# ML estimates for materials that may not exist (not first-principles results)

[ML-r2SCAN+rVV10] CdSnBi2 (I-42d): transverse sound speed = 1.43 km/s